{"compound": "BeGeSb2", "space_group": "Pmma", "method": "ML-r2SCAN+rVV10", "compression modulus [GPa]": 59}